Surrogate-model predictions

ML-estimated HSE06 run on sapphire (Al2O3), Ge at the Al position neighboring interstitial Na finished: binding energy Eb (neutral pair from neutral constituents, isolated defects minus complex) = 3.58 eV
surrogate HSE06 run on beta-Ga2O3, Lu at the Ga position neighboring interstitial Li finished: binding energy Eb (Lu_Ga⁰ + Li_i⁺¹ → (Lu_Ga–Li_i)⁺¹, isolated defects minus complex) = 0.06 eV
surrogate HSE06 run on alpha-quartz SiO2 in P3221, Ga at the Si position neighboring Sn at the Si position finished: binding energy Eb (neutral pair from neutral constituents, isolated defects minus complex) = 0.15 eV
surrogate HSE06 run on c-BN, C at the B position neighboring Sr at the B position finished: binding energy Eb (EF at midgap, isolated defects minus complex) = 1.36 eV
ML-estimated HSE06 run on ferroelectric orthorhombic HfO2, F at the O position neighboring interstitial K finished: binding energy Eb (neutral pair from neutral constituents, isolated defects minus complex) = 1.01 eV
ML-predicted HSE06 run on c-Si, vanadium at a substitutional site neighboring interstitial Co finished: binding energy Eb (vanadium_Si⁺¹ + Co_i⁺¹ → (vanadium_Si–Co_i)⁺², isolated defects minus complex) = -0.06 eV
ML-estimated HSE06 run on hexagonal GaN, Li at the Ga position neighboring Y at the Ga position finished: binding energy Eb (neutral pair from neutral constituents, isolated defects minus complex) = 0.35 eV
surrogate HSE06 run on beta-Si3N4 in P63/m, Ba at the Si position neighboring Sn at the Si position finished: binding energy Eb (Ba_Si⁰ + Sn_Si⁰ → (Ba_Si–Sn_Si)⁰, isolated defects minus complex) = 0.5 eV
surrogate HSE06 run on diamond-cubic Ge in Fd-3m, P on Ge's site next to interstitial Li finished: binding energy Eb (EF at the VBM, isolated defects minus complex) = -0.38 eV
ML-estimated HSE06 run on ordered Hf0.5Zr0.5O2 in Pc, Mg at the Hf position neighboring a vacant Zr site, ordered arrangement of the alloy atoms finished: binding energy Eb (Mg_Hf⁻² + Va_Zr⁻¹ → (Mg_Hf–Va_Zr)⁻³, isolated defects minus complex) = 0.24 eV
ML-predicted HSE06 run on cubic diamond (C), interstitial C neighboring interstitial Li finished: binding energy Eb (C_i⁻¹ + Li_i⁰ → (C_i–Li_i)⁻¹, isolated defects minus complex) = 5.38 eV
ML-estimated HSE06 run on bixbyite In2O3 in Ia-3, Sc on In's site next to interstitial Cu finished: binding energy Eb (Fermi level at the host's own trapped hole's level, isolated defects minus complex) = 0.05 eV
ML-HSE06 run on 4H-SiC in P63mc, interstitial Cr neighboring interstitial H finished: binding energy Eb (Cr_i⁺¹ + H_i⁰ → (Cr_i–H_i)⁺¹, isolated defects minus complex) = 2.06 eV
estimated HSE06 run on monoclinic ZrO2, vacant Zr site neighboring interstitial Na finished: binding energy Eb (Va_Zr⁰ + Na_i⁺¹ → (Va_Zr–Na_i)⁺¹, isolated defects minus complex) = 1.68 eV
estimated HSE06 run on 2H-WS2, Mo at the W position neighboring Sc at the W position finished: binding energy Eb (EF at midgap, isolated defects minus complex) = -0.13 eV
ML-estimated HSE06 run on 2H-MoS2 in P63/mmc, Ga on Mo's site next to Sn on Mo's site finished: binding energy Eb (EF at the CBM, isolated defects minus complex) = -1.54 eV